Properties predicted by machine learning for materials that may not exist (not first-principles results):

ML-r²SCAN gives Au7Ni5Zn (P2/m, #10) an interband ε2 at 3 eV of 10.

ML-r²SCAN gives ZnAg5Mg (Cm, #8) an interband ε2 at 3 eV of 3.7.

ML-r²SCAN gives Ga8ZnAl2 (Cm, #8) an interband ε2 at 3 eV of 10.

ML-r²SCAN predicts that CoV3 (P4/mmm, #123) has an interband ε2 at 3 eV of 24.

ML-r²SCAN predicts that Ca3IrGe3 (Cmcm) has an interband ε2 at 3 eV of 11.

ML-r²SCAN predicts that MgCoCu (Imma) has an interband ε2 at 3 eV of 11.

ML-r²SCAN predicts that Y2Pd4Ge3Bi (P-4m2, #115) has an interband ε2 at 3 eV of 9.

ML-r²SCAN gives Cu2Ni4Bi3Sb5Pd6 (R-3m, #166) an interband ε2 at 3 eV of 12.